Predictions of a model fitted to DFT for materials that may not exist:

Task: estimate the ML-r2SCAN with HSE06 band edges result for AuAl2 on AlGaN2(10-10) (remark: this method failed a lab check).
Answer: electron barrier 1.75 eV

Q: What does ML-r2SCAN with HSE06 band edges give for the AlGaN2(000-1)/ScGa interface (remark: this method failed a lab check)?
A: The electron barrier is 1.68 eV.

Q: What does ML-r2SCAN with HSE06 band edges give for the Ge(001)/ErPt2 interface (remark: this method failed a lab check; 4f levels left out)?
A: The electron barrier is 0.41 eV.

Task: estimate the ML-r2SCAN with HSE06 band edges result for the GaN(0001)/ZrW2 interface (remark: this method failed a lab check).
Answer: electron barrier 0.72 eV

Q: What does ML-r2SCAN with HSE06 band edges give for HfGa3 on O-terminated diamond(001) (remark: this method failed a lab check)?
A: The electron barrier is 2.97 eV.

Q: What does ML-r2SCAN with HSE06 band edges give for the Si(111)/ScCo interface, with interfacial Se (remark: this method failed a lab check)?
A: The electron barrier is 0.27 eV.

Q: What does ML-r2SCAN with HSE06 band edges give for the β-Ga2O3(100)/C49-TiSi2 interface (remark: this method failed a lab check)?
A: The electron barrier is 0.19 eV.

Q: What does ML-r2SCAN with HSE06 band edges give for the AlN(000-1)/PtGa2 interface (remark: this method failed a lab check)?
A: The electron barrier is 2.89 eV.

Q: What does ML-r2SCAN with HSE06 band edges give for TaGe2 on 4H-SiC(0001) (remark: this method failed a lab check)?
A: The electron barrier is 1.38 eV.

Task: estimate the ML-r2SCAN with HSE06 band edges result for the InGaAs2(001)/TiRu interface (remark: this method failed a lab check).
Answer: electron barrier -0.10 eV

Q: What does ML-r2SCAN with HSE06 band edges give for MgEr on AlGaN2(000-1) (remark: this method failed a lab check; 4f levels left out)?
A: The electron barrier is 1.41 eV.

Q: What does ML-r2SCAN with HSE06 band edges give for the H-terminated diamond(111)/CoAl interface (remark: this method failed a lab check)?
A: The electron barrier is 4.75 eV.